ML estimates for materials that may not exist (not calculations).

[ML-DFT (r2SCAN)] Ba4SrCa4 (I4/mmm): ratio of bulk to shear moduli (K/G) = 1.97